{"formula": "glassy In35.1B5.9Hf4.6O21.8N32.6", "xc": "ML-r²SCAN+rVV10", "remark": "a learned potential made the glass", "density [g/cm³]": 6.83}
{"formula": "glassy germanium-tellurium-sulfur (78 at.% Ge, 11 at.% Te and 11 at.% S)", "xc": "ML-r²SCAN+rVV10", "remark": "a learned potential made the glass", "density [g/cm³]": 5.02}
{"formula": "amorphous Cr64Y31Al5 oxide", "xc": "ML-r²SCAN+rVV10", "remark": "a learned potential made the glass", "density [g/cm³]": 4.55}
{"formula": "amorphous Ti48Hf27Ta25 oxide", "xc": "ML-r²SCAN+rVV10", "remark": "a learned potential made the glass", "density [g/cm³]": 6.56}
{"formula": "glassy La-Sc-Ti-Si-O (cation ratio La:Sc:Ti:Si = 35:34:16:15)", "xc": "ML-r²SCAN+rVV10", "remark": "a learned potential made the glass", "density [g/cm³]": 4.70}
{"formula": "amorphous Ga37Te57Se6", "xc": "ML-r²SCAN+rVV10", "remark": "a learned potential made the glass", "density [g/cm³]": 5.31}
{"formula": "glassy arsenic-tellurium-selenium (5 at.% As, 35 at.% Te and 60 at.% Se)", "xc": "ML-r²SCAN+rVV10", "remark": "a learned potential made the glass", "density [g/cm³]": 4.90}
{"formula": "glassy Ta-Bi-Ti-O (cation ratio Ta:Bi:Ti = 62:30:8)", "xc": "ML-r²SCAN+rVV10", "remark": "a learned potential made the glass", "density [g/cm³]": 7.84}
{"formula": "glassy Ga-Al-Zn-O (cation ratio Ga:Al:Zn = 35:33:32)", "xc": "ML-r²SCAN+rVV10", "remark": "a learned potential made the glass", "density [g/cm³]": 4.53}
{"formula": "glassy indium-tellurium-selenium (29 at.% In, 6 at.% Te and 65 at.% Se)", "xc": "ML-r²SCAN+rVV10", "remark": "a learned potential made the glass", "density [g/cm³]": 5.32}
{"formula": "glassy germanium-arsenic-tellurium-selenium (23 at.% Ge, 29 at.% As, 14 at.% Te and 34 at.% Se)", "xc": "ML-r²SCAN+rVV10", "remark": "a learned potential made the glass", "density [g/cm³]": 4.68}
{"formula": "amorphous Ag76Te13S11", "xc": "ML-r²SCAN+rVV10", "remark": "a learned potential made the glass", "density [g/cm³]": 8.19}